Values estimated by a neural network for known or invented materials (not simulated directly):

Formula  Theory  Result
NiFe₂O₄ (100) [spinel (110)] with a KMgF₃ (100) overlayer  ML-r2SCAN+rVV10 with HSE06 band edges  valence band offset (KMgF₃ relative to NiFe₂O₄) -3.40 eV
P-3m1 Mg3Sb2(10-11) on Fd-3m Ge(111)  ML-r2SCAN+rVV10 with HSE06 band edges  valence band offset (Mg₃Sb₂ relative to Ge) -0.26 eV
perovskite CaSnO₃ (100) with a MgSe (100) overlayer, coincidence cell 2  ML-r2SCAN+rVV10 with HSE06 band edges  valence band offset (MgSe relative to CaSnO₃) 2.42 eV
Fd-3m MgRh2O4(100) on C2/c BiVO4(010), fit 2  ML-r2SCAN+rVV10 with HSE06 band edges  valence band offset (MgRh₂O₄ relative to BiVO₄) 0.82 eV
P42/mnm MgTa2O6(101) on Fd-3m Si(110), fit 2  ML-r2SCAN+rVV10 with HSE06 band edges  valence band offset (MgTa₂O₆ relative to Si) -3.47 eV
PtAs₂ (100) with a ZnGa₂Se₄ (100) overlayer  ML-r2SCAN+rVV10 with HSE06 band edges  valence band offset (ZnGa₂Se₄ relative to PtAs₂) -0.71 eV
cubic SrZrO₃ (110) with a BaSe (100) overlayer  ML-r2SCAN+rVV10 with HSE06 band edges  valence band offset (BaSe relative to SrZrO₃) 1.73 eV
Ba₃In₂O₆ (001) with a trigonal SiO₂ (101̄0) overlayer  ML-r2SCAN+rVV10 with HSE06 band edges  valence band offset (SiO₂ relative to Ba₃In₂O₆) -2.09 eV
P63mc CuI(0001)A on P3121 GaPO4(0001)  ML-r2SCAN+rVV10 with HSE06 band edges  valence band offset (CuI relative to GaPO₄) 3.40 eV
AlN (112̄0) with a LaBO₃ (101) overlayer  ML-r2SCAN+rVV10 with HSE06 band edges  valence band offset (LaBO₃ relative to AlN) -1.61 eV
InP (111)B with a CaPtF₆ (011̄2) overlayer, coincidence cell 3  ML-r2SCAN+rVV10 with HSE06 band edges  valence band offset (CaPtF₆ relative to InP) -3.42 eV
FeSe₂ (101) with a tetragonal BaTiO₃ (100) overlayer  ML-r2SCAN+rVV10 with HSE06 band edges  valence band offset (BaTiO₃ relative to FeSe₂) -1.17 eV
PbF₄ (001) with a KLuS₂ (0001) overlayer  ML-r2SCAN+rVV10 with HSE06 band edges  valence band offset (KLuS₂ relative to PbF₄) 3.45 eV
ZnSe₂ (100) with a Cs₂P₃ (111) overlayer  ML-r2SCAN+rVV10 with HSE06 band edges  valence band offset (Cs₂P₃ relative to ZnSe₂) 0.84 eV
WSe₂ (0001) with a BaWO₄ (001) overlayer  ML-r2SCAN+rVV10 with HSE06 band edges  valence band offset (BaWO₄ relative to WSe₂) -2.91 eV
I-42d CuBSe2(101) on Aea2 Si2CN4(100)  ML-r2SCAN+rVV10 with HSE06 band edges  valence band offset (CuBSe₂ relative to Si₂CN₄) 1.97 eV